At the ML-r2SCAN+SOC level, K3Tl3PbS8 (R-3m) shows a r²SCAN energy gap with spin-orbit interaction of 0.9 eV. According to ML-HSE, a neutral vacancy on the O sublattice in Li6BiNbO8 (P2) has a change in total cell magnetization due to one vacancy of 0.00 Bohr magnetons. At the ML-r2SCAN+rVV10 level, RbNa2PS4 (P-421c) shows an estimated slope of E_g versus the natural logarithm of volume of 1.0 eV. At the ML-r²SCAN level, VW3O7 (Pnma) shows a μ_0M of 0.01 T. At the ML-r²SCAN level, Y2MnS4 (Pnma) shows a minimum lattice contribution to the thermal conductivity of 0.71 W m⁻¹ K⁻¹. At the ML-r²SCAN level, SnVO4F (C2/m) shows a Fröhlich α (electrons) of 5. According to ML-r²SCAN, LiDy4AuO8 (Cmmm) (remark: 4f levels left out) has an estimated slope of E_g versus the natural logarithm of volume of -1.3 eV. At the ML-r²SCAN level, ZrMoC2 (Pnma) shows an imaginary dielectric function ε_2 (interband only) at 2 eV of 19.